Properties predicted by machine learning for known or invented materials (not calculations):

crystal; space group; theory; reflectance (λ = 450 nm) [%]
CaIr2Ge; Pmmn; ML-r2SCAN; 50.2
V6Te2Sb; Pmm2; ML-r2SCAN; 52.5
monoclinic Bi₅SnInAlY₄; C2; ML-r2SCAN+rVV10; 52.3
Ti8Al2Fe6GeB18; P6/mmm; ML-r2SCAN; 49.0
Sc4Rh3Ru; Pmmm; ML-r2SCAN; 33.4
orthorhombic Ag₅RhLa₆; Immm; ML-r2SCAN; 48.8
tetragonal AlCaSr; I4mm; ML-r2SCAN; 45.4
ZrNb3Sn2C2; P3m1; ML-r2SCAN; 46.6
rhombohedral TiF; R3̄m; ML-r2SCAN+rVV10; 40.3
ZrSc2Pt9; P4/mmm; ML-r2SCAN; 63.2
monoclinic Zn₄V₃; P2₁/m; ML-r2SCAN; 56.7
hexagonal AuNb₄C₂Ge; P6̄m2; ML-r2SCAN; 49.4
tetragonal VGa₄Pd; I4/mcm; ML-r2SCAN; 55.9
trigonal Te₂MgGa₆; P3̄m1; ML-r2SCAN; 62.9
orthorhombic CuNb₃La₂; Pmm2; ML-r2SCAN; 58.2
hexagonal ordered Ba₁.₅Sr₁.₅Fe₈Sn; P6̄m2; ML-r2SCAN; 48.0
SrIn2GeSi; P3m1; ML-r2SCAN; 55.4
tetragonal InZnNb₂; I4/mmm; ML-r2SCAN; 50.8
U4Os7Si6; Im-3m; ML-r2SCAN; 52.6
MgRuPtSn; Pmmm; ML-r2SCAN; 45.0
hexagonal Ga₄Sr₆Ba; P6̄m2; ML-r2SCAN; 48.5
cubic RhPd₆Ni₄CuMn₃; P4̄3m; ML-r2SCAN; 57.4
ZrVIr6; P4/mmm; ML-r2SCAN; 65.1
orthorhombic NiAu₅Ho₆; Immm; ML-r2SCAN; 34.5